Estimates, from a fitted model

# ML-estimated lattice constant a [ångströms]; ML-estimated temperature of fusion [K]; ML-estimated shear modulus G [GPa]; ML-estimated formation enthalpy [eV/atom]
aluminium chromate [No. 148] 7.07 1068 34.5 -2.1
YN3 [No. 221] 5.172 1274 47.3 -0.53
CoGe0.75Sb2.25 [No. 204] 8.97 1031 56 -0.16
CoOs4 [No. 194] 3.160 2628 227 0.01
RbNaTeH6O6 [No. 159] 7.45 633 13.0 -1.3
ZrC0.7178B0.0222O0.14 [No. 225] 5.599 3244 149 -1.4
TiCo2Si2 [No. 139] 3.697 1852 98 -0.64
Ca25Hg49P33 [No. 187] 4.660 982 24.2 -0.49
BaLiCrF6 [No. 150] 5.799 1178 25.0 -3.5
Zn0.81Mn2.19O4 [No. 141] 5.540 1739 61 -2.0
CaGe2Os2 [No. 139] 4.180 1739 54 -0.30
Gd2ScInGe2 [P4/nmm] 5.572 1730 45.2 -0.9
Al67Cu24.76W8.24 [No. 139] 6.188 1293 69 -0.20
Ta0.43Ti0.36V0.105Co0.105C [Fm-3m] 4.690 2792 196 -0.72
HfSi2Au2 [No. 139] 3.904 1508 48.6 -0.40
CaGa2Rh2 [No. 129] 4.610 1398 32.9 -0.71
PbBi0.95Sb1.05Te4 [No. 166] 4.345 875 20.2 -0.22
Gd4Sb6Rh7 [No. 229] 8.31 1828 52 -0.9
K2MnSe2S6 [R-3m] 9.14 676 9.5 -0.67
Fe2CuSnO6 [No. 148] 5.048 1577 71 -1.6
YbPAu [No. 216] 4.885 1476 38.4 -1.0
AlEuFeGe [F-43m] 5.594 1336 42.1 -0.49
Cs2Cu3S4 [No. 194] 4.845 965 14.6 -0.70
YRh0.75Ru2.25C0.444 [No. 221] 4.470 1830 71 -0.32
CdSc2S2.1Te1.9 [No. 227] 10.97 1563 21.5 -1.5
Ni0.01Sb3Co0.99 [No. 204] 9.29 1118 62 -0.16
DyPbMg2 [No. 225] 6.62 1270 31.6 -0.43
MnNb4O8 [No. 194] 6.67 1891 79 -2.6
LiNb0.35Ta0.65O3 [No. 161] 5.190 1654 75 -2.9
Cu0.1Pt0.9 [No. 225] 8.08 1819 77 -0.03
CsCrF3 [No. 225] 6.036 1181 22.8 -2.9
K(RuO3)2 [Fd-3m] 10.25 1262 47.5 -1.2